Properties predicted by machine learning for real and hypothetical materials:

Compound	Space group	Case	Functional	Energy to exchange two nearby atoms [eV]
Y2CuAl3	P4mm	Al and Y on each other's sites, charge: 0	ML-r2SCAN meta-GGA	2.4
gadolinium orthoaluminate	#62	paired Al-on-Gd and Gd-on-Al antisites, charge: 0	ML-r2SCAN meta-GGA	5.3
AsSe	Fm-3m	As and Se on each other's sites, charge: 0	ML-r2SCAN+rVV10	0.1
Ti3Re2Cu	#155	paired Ti-on-Re and Re-on-Ti antisites, charge: 0	ML-r2SCAN meta-GGA	0.7
Co3PdSi4	P6/mmm	Co and Pd on each other's sites, charge: 0	ML-r2SCAN meta-GGA	0.1
TiOS	#164	paired S-on-O and O-on-S antisites, charge: 0	ML-r2SCAN+rVV10	2.3
La2GeTe4	#123	paired Te-on-La and La-on-Te antisites, charge: 0	ML-r2SCAN meta-GGA	3.3
ZnGe3Rh8Se	P-3c1	Ge and Se on each other's sites, charge: 0	ML-r2SCAN meta-GGA	0.3
La6Y2Si8Ni3Rh	#156	paired Ni-on-Si and Si-on-Ni antisites, charge: 0	ML-r2SCAN meta-GGA	0.8
La2Pd2In	#127	paired In-on-Pd and Pd-on-In antisites, charge: 0	ML-r2SCAN meta-GGA	1.2
W3Te2S12	P1	Te and S on each other's sites, charge: 0	ML-r2SCAN meta-GGA	0.3
Pr3Al5O12	#230	paired Al-on-Pr and Pr-on-Al antisites, charge: 0	ML-r2SCAN meta-GGA	4.1